Learned estimates of DFT results for materials that may not exist (not simulated directly)

[ML-r2SCAN meta-GGA] copper containing dissolved fluorine at 450 kelvin: grain boundary segregation free energy = -1.0 eV
[ML-r2SCAN+rVV10 on a learned potential's paths] Cl11 Hg5 K1 (C2/m), vacancy-mediated chlorine self-diffusion, ion charge: -1, path: the easiest: diffusion barrier = 0.6 eV
[ML-r2SCAN meta-GGA] C5 Hf3 Mn3 Si1 Zr4 (Cmcm): B0 = 167 GPa
[ML-PBEsol with spin–orbit coupling] LaNi4Cu (Cmmm): resistivity ρ at 300 K = 20 μΩ cm
[ML-HSE06 hybrid DFT] cubic perovskite NaMgH₃: ε∞ = 3.4
[ML-r2SCAN+rVV10] amorphous Te77H16Fe7 at 2.498 g/cm³ (remark: a learned potential made the glass): modulus of elasticity = 34 GPa
[ML-r2SCAN+rVV10] As1 Ca1 Mg1 Sb1 Sr1 (Cmc2₁): B0 = 43 GPa
[ML-r2SCAN meta-GGA] Ir1 Ni2 Pb1 S8 Sb1 (C2), (100) surface: specific surface energy = 0.3 J/m²